Estimated by a model fitted to DFT

When a Ce(001)/W2C(101) stack is calculated with estimated r2SCAN+rVV10 (remark: this method has passed no lab check, and failed one on pairs that react), the W_sep is 4.05 J/m^2.
When tetragonal Ni3P(110) with a tetragonal NbRu(101) overlayer is calculated with estimated r2SCAN+rVV10, the W_sep is 3.91 J/m^2.
We ran estimated r2SCAN+rVV10 on hexagonal MgTe(11-20) with a rhombohedral Ni3C(01-12) overlayer (remark: this method failed a lab check: work of separation) and found that its W_sep is 1.64 J/m^2.
When SiO2(100) (P41212) with a hexagonal Hf(0001) overlayer is calculated with estimated r2SCAN+rVV10 (remark: this method failed a lab check: work of separation), the W_sep is 3.18 J/m^2.
When rhombohedral B6P(0001) with a cubic SnF3(111) overlayer is calculated with estimated r2SCAN+rVV10, the W_sep is 2.36 J/m^2.
When Im-3m W(110) on Fdd2 Au2O3(110) is calculated with estimated r2SCAN+rVV10 (remark: this method failed a lab check: work of separation), the W_sep is 5.94 J/m^2.
When orthorhombic CrB(021) with a hexagonal BaAg5(11-21) overlayer is calculated with estimated r2SCAN+rVV10, the W_sep is 2.36 J/m^2.
When β-Li3Sb(100) with a body-centered cubic W(110) overlayer is calculated with estimated r2SCAN+rVV10 (remark: this method failed a lab check: work of separation), the W_sep is 1.93 J/m^2.
We ran estimated r2SCAN+rVV10 on I-42d MgGeAs2(001) on I-42d CdSnAs2(100) and found that its W_sep is 1.09 J/m^2.
When cubic Ni3Ge(100) with a CsCl-type HoRh(110) overlayer is calculated with estimated r2SCAN+rVV10, the W_sep is 3.86 J/m^2.
We ran estimated r2SCAN+rVV10 on orthorhombic Sb2S3(100) with a cubic AuZn(110) overlayer (remark: this method failed a lab check: work of separation) and found that its W_sep is 0.61 J/m^2.
When cubic Nb3Al2C(110) with a tetragonal Pt2Si(101) overlayer is calculated with estimated r2SCAN+rVV10, the W_sep is 3.61 J/m^2.
When cubic AlP(111)B with a cubic CoSi2(111) overlayer is calculated with estimated r2SCAN+rVV10 (remark: this method failed a lab check: work of separation), the W_sep is 1.75 J/m^2.
We ran estimated r2SCAN+rVV10 on orthorhombic BeSiN2(100) with a cubic GaSb(110) overlayer and found that its W_sep is 1.33 J/m^2.
When Pmmn Ag3Sn(001) on Cmcm SnSe(111) is calculated with estimated r2SCAN+rVV10 (remark: this method failed a lab check: work of separation), the W_sep is 0.69 J/m^2.
We ran estimated r2SCAN+rVV10 on face-centered cubic Pd(111) with a body-centered cubic W(110) overlayer and found that its W_sep is 5.32 J/m^2.
We ran estimated r2SCAN+rVV10 on C49 ZrSi2(010) with a marcasite-type NiSb2(010) overlayer and found that its W_sep is 2.14 J/m^2.
We ran estimated r2SCAN+rVV10 on Fm-3m Th(100) on Pbcn Mo2C(010) and found that its W_sep is 4.05 J/m^2.
We ran estimated r2SCAN+rVV10 on pyrochlore Bi2Ir2O7(110) with a cubic ZrB12(110) overlayer and found that its W_sep is 4.03 J/m^2.
We ran estimated r2SCAN+rVV10 on ReO3-type ScF3(110) with a tetragonal BiOCl(001) overlayer and found that its W_sep is 0.32 J/m^2.
When trigonal HfSe2(0001) with a cubic BP(110) overlayer is calculated with estimated r2SCAN+rVV10, the W_sep is 0.27 J/m^2.
When monoclinic TaTe2(20-1) with a tetragonal TiGa3(101) overlayer is calculated with estimated r2SCAN+rVV10, the W_sep is 1.02 J/m^2.
We ran estimated r2SCAN+rVV10 on trigonal Sb2Te(0001) with a cubic RuAl(110) overlayer and found that its W_sep is 1.78 J/m^2.
When Cmcm TiSi2(021) on Pm-3m LaZn(110) is calculated with estimated r2SCAN+rVV10, the W_sep is 2.53 J/m^2.